Surrogate-model predictions for known or invented materials (not simulated directly):

Task: estimate the ML-r2SCAN+rVV10 with HSE06 band edges result for V(110) on LiF(001) (rock salt structure).
Answer: electron barrier height 5.02 eV

Task: estimate the ML-r2SCAN+rVV10 with HSE06 band edges result for Sn-terminated orthorhombic perovskite-type CaSnO3(010) covered by Sb(0001).
Answer: electron barrier height 1.44 eV

Q: What does ML-r2SCAN+rVV10 with HSE06 band edges give for rock salt-type SrO(110) covered by CoAl(110)?
A: The electron barrier height is 1.53 eV.

Q: What does ML-r2SCAN+rVV10 with HSE06 band edges give for Ca-terminated orthorhombic perovskite-type CaTiO3(010) covered by Os(0001)?
A: The electron barrier height is 1.15 eV.

Task: estimate the ML-r2SCAN+rVV10 with HSE06 band edges result for TiO2(110) (rutile type) covered by Pt3Sn(111).
Answer: electron barrier height 0.59 eV

Q: What does ML-r2SCAN+rVV10 with HSE06 band edges give for zabuyelite-type Li2CO3(001) covered by Fe(110)?
A: The electron barrier height is 3.53 eV.

Q: What does ML-r2SCAN+rVV10 with HSE06 band edges give for fluorite-type ThO2(111) covered by Zn(0001)?
A: The electron barrier height is 2.39 eV.

Q: What does ML-r2SCAN+rVV10 with HSE06 band edges give for ilmenite-type ZnTiO3(0001) covered by Al(001)?
A: The electron barrier height is 0.94 eV.

Q: What does ML-r2SCAN+rVV10 with HSE06 band edges give for scheelite-type LiYF4(112) covered by Bi(0001)?
A: The electron barrier height is 4.07 eV.

Q: What does ML-r2SCAN+rVV10 with HSE06 band edges give for orthorhombic perovskite-type LaScO3(100) covered by K(110)?
A: The electron barrier height is 1.42 eV.

Q: What does ML-r2SCAN+rVV10 with HSE06 band edges give for pseudobrookite-type Ta3N5(011) covered by Ni(001)?
A: The electron barrier height is 0.31 eV.

Q: What does ML-r2SCAN+rVV10 with HSE06 band edges give for In2O3(11−20) (corundum type) covered by Ni(111)?
A: The electron barrier height is -0.41 eV.